All values below are estimates from a machine-learned model of what the named method would give, not calculations or measurements. Some random noise has been added.

For Te on O's site next to interstitial Na in wurtzite BeO (P63mc), the E_bind for neutral defects (energy released on pairing) at the ML-estimated DFT-HSE06 level of theory is 0.10 eV.
In ML-estimated DFT-HSE06, the binding energy (positive if they attract) (between neutral defects) associated with a Zr–Mg defect pair (ZrGe–MgGe) in zinc-blende SiGe (F-43m, ordered alloy structure) is 1.26 eV.
ML-estimated DFT-r2SCAN puts the segregation energy (dopant energy at the best interface site minus that inside the semiconductor) for the Cu interstitial placed at the Zr5Ge3-on-germanium(110) interface (remark: an idealized interface) at -1.73 eV.
The work of separation (relaxed, with the impurity staying on whichever surface gives the lower energy) obtained with ML-estimated r2SCAN+rVV10 for copper(001)/corundum-type alumina(11-20) with B at a dose of 1.4e15 cm^-2 between film and substrate (remark: this method failed a lab check: a work of adhesion's change between two substrates) is 1.2 J/m2.
ML-estimated DFT-HSE06 puts the binding energy (neutral defects, positive if bound) for Hf on Si's site next to Re on Si's site in diamond cubic Si (Fd-3m) at 1.7 eV.
The pairing energy for neutral pair from neutral constituents (isolated defects minus complex) that ML-estimated DFT-HSE06 assigns to a Sb substitutional next to a Be substitutional in α-germanium is 1.7 eV.
[ML-estimated DFT-HSE06] The binding energy (positive if they attract) (between neutral defects) for Al on B's site next to vanadium on B's site in h-BN (P63/mmc) is 1.34 eV.
In this work, the binding energy (positive if they attract) (between neutral defects) for Liᵢ-Moᵢ in hexagonal La₂O₃ (P3̄m1) at the ML-estimated DFT-HSE06 level is 0.83 eV.
In this work, the pairing energy for neutral defects (energy cost of separating the pair) for a nearest-neighbor Li_B–V_B pair in cubic BAs at the ML-estimated DFT-HSE06 level is 1.3 eV.
The ML-estimated DFT-r2SCAN interface segregation energy for a single Li interstitial at the buried interface of scandium tantalate-covered silicon(001) (remark: an idealized interface; a learned potential made the glass) is -2.1 eV.
